Output of a DFT surrogate for materials that may not exist (not first-principles results).

ML-r2SCAN with HSE06's shift run on a-Ge49As20Se31 (remark: a learned potential made the glass; this method failed a lab check) finished: predicted Tauc band gap = 0.60 eV
ML-r2SCAN with HSE06's shift run on amorphous Hf59Lu18Si16Y7 oxide (remark: a learned potential made the glass; this method failed a lab check) finished: predicted Tauc band gap = 5.65 eV
ML-r2SCAN with HSE06's shift run on amorphous Y57Si43 oxynitride with 48% N (remark: a learned potential made the glass; this method failed a lab check) finished: predicted Tauc band gap = 4.01 eV
ML-r2SCAN with HSE06's shift run on a-Si0.89Ba0.11O0.09N1.2 (remark: a learned potential made the glass; this method failed a lab check) finished: predicted Tauc band gap = 4.29 eV
ML-r2SCAN with HSE06's shift run on a-Si0.84Mg0.16O0.736N0.736 (remark: a learned potential made the glass; this method failed a lab check) finished: predicted Tauc band gap = 5.14 eV
ML-r2SCAN with HSE06's shift run on a-Bi54As16Se30 (remark: a learned potential made the glass; this method failed a lab check) finished: predicted Tauc band gap = 0.75 eV
ML-r2SCAN with HSE06's shift run on a-Al0.57Si0.43O1.205N0.34 (remark: a learned potential made the glass; this method failed a lab check) finished: predicted Tauc band gap = 5.47 eV
ML-r2SCAN with HSE06's shift run on amorphous Hf45Fe45Zr10 oxide (remark: a learned potential made the glass; this method failed a lab check) finished: predicted Tauc band gap = 4.22 eV
ML-r2SCAN with HSE06's shift run on a-Al0.74Hf0.26O1.087N0.362 (remark: a learned potential made the glass; this method failed a lab check) finished: predicted Tauc band gap = 4.45 eV
ML-r2SCAN with HSE06's shift run on a-Ti31Zr7Te39Se23 (remark: a learned potential made the glass; this method failed a lab check) finished: predicted Tauc band gap = 1.46 eV
ML-r2SCAN with HSE06's shift run on amorphous 95.8SiO2–4.2Nb2O5 (mol%) (remark: a learned potential made the glass; this method failed a lab check) finished: predicted Tauc band gap = 5.40 eV
ML-r2SCAN with HSE06's shift run on a-Si0.97Ga0.03O0.951N0.689 (remark: a learned potential made the glass; this method failed a lab check) finished: predicted Tauc band gap = 5.10 eV
ML-r2SCAN with HSE06's shift run on a-Al57S31Se12 (remark: a learned potential made the glass; this method failed a lab check) finished: predicted Tauc band gap = 2.42 eV
ML-r2SCAN with HSE06's shift run on a-La26Te74 (remark: a learned potential made the glass; this method failed a lab check) finished: predicted Tauc band gap = 1.28 eV
ML-r2SCAN with HSE06's shift run on a-Zr0.44Mg0.31Hf0.25O1.147N0.362 (remark: a learned potential made the glass; this method failed a lab check) finished: predicted Tauc band gap = 3.73 eV
ML-r2SCAN with HSE06's shift run on a-Ga34As30Sb5Se31 (remark: a learned potential made the glass; this method failed a lab check) finished: predicted Tauc band gap = 1.07 eV
ML-r2SCAN with HSE06's shift run on a-Ge36Sb9Te55 (remark: a learned potential made the glass; this method failed a lab check) finished: predicted Tauc band gap = 0.43 eV
ML-r2SCAN with HSE06's shift run on amorphous Si50Mg44Ca6 oxynitride with 23% N (remark: a learned potential made the glass; this method failed a lab check) finished: predicted Tauc band gap = 5.16 eV
ML-r2SCAN with HSE06's shift run on a-Si0.63Y0.37O1.275N0.36 (remark: a learned potential made the glass; this method failed a lab check) finished: predicted Tauc band gap = 5.09 eV
ML-r2SCAN with HSE06's shift run on amorphous 76SiO2–11.7La2O3–12.3TiO2 (mol%) (remark: a learned potential made the glass; this method failed a lab check) finished: predicted Tauc band gap = 4.79 eV
ML-r2SCAN with HSE06's shift run on a-Ge7In5Se88 (remark: a learned potential made the glass; this method failed a lab check) finished: predicted Tauc band gap = 1.45 eV
ML-r2SCAN with HSE06's shift run on amorphous 23.4In2O3–40.5SiO2–32.9SnO2–3.2Ga2O3 (mol%) (remark: a learned potential made the glass; this method failed a lab check) finished: predicted Tauc band gap = 3.08 eV
ML-r2SCAN with HSE06's shift run on amorphous As15In7Te68S10 (remark: a learned potential made the glass; this method failed a lab check) finished: predicted Tauc band gap = 0.65 eV
ML-r2SCAN with HSE06's shift run on amorphous 79.5HfO2–20.5Ta2O5 (mol%) (remark: a learned potential made the glass; this method failed a lab check) finished: predicted Tauc band gap = 4.91 eV
ML-r2SCAN with HSE06's shift run on amorphous 54.8GeO2–24Ta2O5–13La2O3–8.2TiO2 (mol%) (remark: a learned potential made the glass; this method failed a lab check) finished: predicted Tauc band gap = 4.82 eV
ML-r2SCAN with HSE06's shift run on a-Al0.71La0.29O0.644N0.571 (remark: a learned potential made the glass; this method failed a lab check) finished: predicted Tauc band gap = 3.92 eV
ML-r2SCAN with HSE06's shift run on a-Sb28P8Te64 (remark: a learned potential made the glass; this method failed a lab check) finished: predicted Tauc band gap = 0.59 eV
ML-r2SCAN with HSE06's shift run on a-Sb36Ge31La27Se6 (remark: a learned potential made the glass; this method failed a lab check) finished: predicted Tauc band gap = 1.06 eV
ML-r2SCAN with HSE06's shift run on amorphous 51GeO2–49SiO2 (mol%) (remark: a learned potential made the glass; this method failed a lab check) finished: predicted Tauc band gap = 5.55 eV
ML-r2SCAN with HSE06's shift run on amorphous 56.4Al2O3–25.5B2O3–18.2ZrO2 (mol%) (remark: a learned potential made the glass; this method failed a lab check) finished: predicted Tauc band gap = 5.68 eV
ML-r2SCAN with HSE06's shift run on amorphous 44.2PbO–32TiO2–10.5La2O3–13.3WO3 (mol%) (remark: a learned potential made the glass; this method failed a lab check) finished: predicted Tauc band gap = 3.53 eV
ML-r2SCAN with HSE06's shift run on a-As20Hf12S68 (remark: a learned potential made the glass; this method failed a lab check) finished: predicted Tauc band gap = 2.21 eV